| Formula | Symmetry | Case | Theory | Remark | Result |
|---|---|---|---|---|---|
| tin strontium tungsten oxide Sn2SrWO6 | R-3 | La_Sr, at the chemical potential limit most favorable to the defect | ML-r2SCAN with HSE06 band edges | further charges may be stable | formation energy with Fermi level in mid gap 0.05 eV |
| NaSr4SiS4 | I-4 | V_S, at the chemical potential limit most favorable to the defect | ML-r2SCAN+rVV10 with HSE06 band edges | further charges may be stable | formation energy with Fermi level in mid gap 1.06 eV |
| BeZnGa2As2Te2 | P2 | In_Te | an ML model of the study of a defect (r2SCAN, against HSE06's band edges) | further charges may be stable | defect's formation energy in mid-gap, under the growth that favours it 2.00 eV |
| HfTiO4 | P-1 | Bi on Hf's site, in the growth that favours it most | ML-r2SCAN with HSE06 band edges | further charges may be stable | formation energy with Fermi level in mid gap 1.22 eV |
| In3GaO6 | Ia-3 | Ni on In's site, in the growth that favours it most | ML-r2SCAN with HSE06 band edges | further charges may be stable | formation energy with Fermi level in mid gap 1.00 eV |
| zircon-type ZrSiO4 | - | H_i | an ML model of the study of a defect (r2SCAN, against HSE06's band edges) | further charges may be stable | defect's formation energy in mid-gap, under the growth that favours it 1.35 eV |
| nitrogen (N) | R-3m | C_N | an ML model of the study of a defect (r2SCAN+rVV10, against HSE06's band edges) | further charges may be stable | defect's formation energy in mid-gap, under the growth that favours it 2.58 eV |
| indium(III) antimonide (InSb) | F-43m | Na_i | an ML model of the study of a defect (r2SCAN, against HSE06's band edges) | further charges may be stable | defect's formation energy in mid-gap, under the growth that favours it 0.20 eV |
| half-Heusler LiBeAs | - | As_Be, at the chemical potential limit most favorable to the defect | ML-r2SCAN with HSE06 band edges | further charges may be stable | formation energy with Fermi level in mid gap 2.53 eV |
| BiInS3 | Pnma | Pb on Bi's site, in the growth that favours it most | ML-r2SCAN+rVV10 with HSE06 band edges | further charges may be stable | formation energy with Fermi level in mid gap 0.36 eV |
| Cu2GaBS4 | I-4 | F on S's site, in the growth that favours it most | ML-r2SCAN with HSE06 band edges | further charges may be stable | formation energy with Fermi level in mid gap 2.10 eV |
| yttrium oxyorthogermanate (Y2GeO5) | C2/c | Mg_Y, at the chemical potential limit most favorable to the defect | ML-r2SCAN with HSE06 band edges | further charges may be stable | formation energy with Fermi level in mid gap 0.58 eV |
| arsenopyrite-type rhodium diantimonide | - | V_Rh, at the chemical potential limit most favorable to the defect | ML-r2SCAN with HSE06 band edges | further charges may be stable | formation energy with Fermi level in mid gap 2.44 eV |
| ordered Sr0.5Ca0.5CO3 | Pmc2_1 | Li_Ca, at the chemical potential limit most favorable to the defect | ML-r2SCAN with HSE06 band edges | further charges may be stable | formation energy with Fermi level in mid gap -0.49 eV |
| lithium beryllium nitride LiBeN | P2_1/c | Cu_Be, at the chemical potential limit most favorable to the defect | ML-r2SCAN with HSE06 band edges | further charges may be stable | formation energy with Fermi level in mid gap 2.37 eV |
| CuBS2 | I-42d | Mg_Cu, at the chemical potential limit most favorable to the defect | ML-r2SCAN with HSE06 band edges | further charges may be stable | formation energy with Fermi level in mid gap 1.75 eV |
| Cu2CdSnSe3S | Cm | Ru_Cd, at the chemical potential limit most favorable to the defect | ML-r2SCAN with HSE06 band edges | further charges may be stable | formation energy with Fermi level in mid gap 1.93 eV |
| yttrium bismuth oxide Y3BiO6 | R-3 | Ga_Y | an ML model of the study of a defect (r2SCAN, against HSE06's band edges) | further charges may be stable | defect's formation energy in mid-gap, under the growth that favours it 1.11 eV |
| silicon disulfide (SiS2) | Ibam | Ga_Si, at the chemical potential limit most favorable to the defect | ML-r2SCAN+rVV10 with HSE06 band edges | further charges may be stable | formation energy with Fermi level in mid gap 0.36 eV |
| Mg-Zr-Rh-In compound MgZrRhIn | F-43m | V_Mg, at the chemical potential limit most favorable to the defect | ML-r2SCAN with HSE06 band edges | further charges may be stable | formation energy with Fermi level in mid gap -0.23 eV |
| bismuth vanadium oxide Bi4V2O11 | P-1 | Pb_Bi, at the chemical potential limit most favorable to the defect | ML-r2SCAN with HSE06 band edges | further charges may be stable | formation energy with Fermi level in mid gap 0.42 eV |
| ZnP4 | P41212 | Ge on P's site, in the growth that favours it most | ML-r2SCAN with HSE06 band edges | further charges may be stable | formation energy with Fermi level in mid gap 0.44 eV |
| barium calcium aluminum arsenide Ba2CaAl2As4 | C2/m | O_As, at the chemical potential limit most favorable to the defect | ML-r2SCAN+rVV10 with HSE06 band edges | further charges may be stable | formation energy with Fermi level in mid gap 1.12 eV |
| Cu2ZnSiSe2S2 | C2 | N_Se, at the chemical potential limit most favorable to the defect | ML-r2SCAN with HSE06 band edges | further charges may be stable | formation energy with Fermi level in mid gap 2.38 eV |
| boric oxide (B2O3) | R3 | B_O, at the chemical potential limit most favorable to the defect | ML-r2SCAN with HSE06 band edges | further charges may be stable | formation energy with Fermi level in mid gap 4.53 eV |
| platinum tin selenide PtSnSe | Pca2_1 | O_Se, at the chemical potential limit most favorable to the defect | ML-r2SCAN with HSE06 band edges | further charges may be stable | formation energy with Fermi level in mid gap 1.60 eV |
| HgZn3O4 | Pmn21 | Li on Zn's site | an ML model of the study of a defect (r2SCAN, against HSE06's band edges) | further charges may be stable | defect's formation energy in mid-gap, under the growth that favours it 1.21 eV |
| Sb4(P2Se6)3 | P2_1/c | N_Se, at the chemical potential limit most favorable to the defect | ML-r2SCAN+rVV10 with HSE06 band edges | further charges may be stable | formation energy with Fermi level in mid gap 1.76 eV |
| CZGS (Cu2ZnGeS4) | I-4 | Fe_Ge, at the chemical potential limit most favorable to the defect | ML-r2SCAN with HSE06 band edges | further charges may be stable | formation energy with Fermi level in mid gap 0.46 eV |
| barium bismuth indium sulfide Ba2BiInS5 | Cmc2_1 | V_Ba, at the chemical potential limit most favorable to the defect | ML-r2SCAN+rVV10 with HSE06 band edges | further charges may be stable | formation energy with Fermi level in mid gap 1.02 eV |
| antimony(III) selenide (Sb2Se3) | Pnma | In_Sb, at the chemical potential limit most favorable to the defect | ML-r2SCAN+rVV10 with HSE06 band edges | further charges may be stable | formation energy with Fermi level in mid gap 0.37 eV |
| PrIn₇As₈ | F4̄3m, no. 216 | Pr on the In site, under the most favorable growth conditions for the defect | ML-r2SCAN+rVV10 with HSE06 band edges | further charges may be stable | formation energy with Fermi level in mid gap 1.65 eV |